the InOs/a-HfO2 interface was studied in ML-DFT (r2SCAN) (remark: a learned potential made the glass), where its rigid work of separation equals 0.51 J m⁻².
the crystalline WN/a-ZrO2 interface was studied in ML-DFT (r2SCAN) (remark: a learned potential made the glass), where its rigid work of separation equals 2.71 J m⁻².
the Mg3Sr/a-ZrO2 interface was studied in ML-DFT (r2SCAN) (remark: a learned potential made the glass), where its rigid work of separation equals 2.27 J m⁻².
Within ML-DFT (r2SCAN), Ca3Ta on amorphous Al2O3 (remark: a learned potential made the glass) is found to have a rigid work of separation of 2.85 J m⁻².
Within ML-DFT (r2SCAN), the crystalline Zr3W/a-HfSiO4 interface (remark: a learned potential made the glass) is found to have a rigid work of separation of 2.99 J m⁻².
Within ML-DFT (r2SCAN), the largely disordered Hf3Ca/a-ZrO2 interface (remark: a learned potential made the glass) is found to have a rigid work of separation of 4.75 J m⁻².
the crystalline WC/a-SiO2 interface was studied in ML-DFT (r2SCAN) (remark: a learned potential made the glass), where its rigid work of separation equals 0.63 J m⁻².
the Ru3Fe/a-ZrO2 interface was studied in ML-DFT (r2SCAN) (remark: a learned potential made the glass), where its rigid work of separation equals 2.10 J m⁻².
Within ML-DFT (r2SCAN), the crystalline MoTcN2/a-ZrO2 interface, with 4.5 O/nm² at the interface (remark: a learned potential made the glass) is found to have a rigid work of separation of 3.65 J m⁻².
Within ML-DFT (r2SCAN), the crystalline BiZrC2/a-Al2O3 interface (remark: a learned potential made the glass) is found to have a rigid work of separation of 1.14 J m⁻².
Within ML-DFT (r2SCAN), the Mn3In/a-ZrO2 interface, with 2 O/nm² at the interface (remark: a learned potential made the glass) is found to have a rigid work of separation of 1.73 J m⁻².
Within ML-DFT (r2SCAN), the CdY/a-ZrO2 interface (remark: a learned potential made the glass) is found to have a rigid work of separation of 3.54 J m⁻².